Crystal & Space group & Case & Theory & Remark & Result \\
\hline
monoclinic Ag2Ca6PS & P2_1/c, no. 14 & - & ML-HSE06 & - & estimated bandgap energy 0.00 eV \\
monoclinic Mn2CoBiO6 & P2_1/c, no. 14 & - & ML-r2SCAN+U & - & formation energy from the elements -1.63 eV/atom \\
P-3m1 La2O3(0001) on Cmc21 Ge2ON2(110) & - & - & ML-r2SCAN+rVV10 with HSE06 band edges & - & ΔEv (film relative to the substrate) 0.08 eV \\
melt-quenched amorphous germanium-arsenic-tellurium-selenium (29 at.% Ge, 34 at.% As, 23 at.% Te and 14 at.% Se) & - & - & ML-r2SCAN+D3 & a learned potential made the glass & estimated band gap Eg excluding band-tail states 1.15 eV \\
TiTa(AsO4)3 & R3c & at 300 K & ML-r2SCAN & - & isotopically pure κph 1.45 W/(m K) \\
Tm3Al5Si10Ge6 & P4mm & - & ML-r2SCAN & - & unscreened plasma frequency 3.26 eV \\
V (110) bonded to Sr-terminated SrZrO3 (101) (orthorhombic perovskite type) & - & - & ML-r2SCAN+rVV10 with HSE06 band edges & - & Schottky barrier height for electrons 0.79 eV \\
manganese in titanium at 800 K & - & - & ML-r2SCAN & - & grain-boundary segregation free energy ΔG_seg -0.17 eV \\